compound & symmetry & method & bulk over shear modulus \\
\hline
CaP2S5 & #59 & ML-r²SCAN+U & 1.88 \\
Li2Pd4Pt2Sn & #65 & ML-r2SCAN & 3.01 \\
CaFeGa6Pd3 & #139 & ML-r2SCAN & 2.67 \\
Mg3Mn2MoO9 & #164 & ML-r²SCAN+U & 2.11 \\
C16H20MgO12P2 & #2 & ML-r²SCAN+rVV10 & 2.16 \\
YMnOsGe2 & I-4m2 & ML-r2SCAN & 1.92 \\
AsSr2Te4 & #11 & ML-r²SCAN+rVV10 & 2.20 \\
La2P3Pt3 & #59 & ML-r2SCAN & 2.48 \\
Ag2Ga11Ni2Sr2 & #123 & ML-r2SCAN & 2.16 \\
Ag4MgZn5 & #123 & ML-r2SCAN & 3.60 \\
CoGaMoSc & #47 & ML-r2SCAN & 2.07 \\
AuS2Y & #166 & ML-r2SCAN & 4.27 \\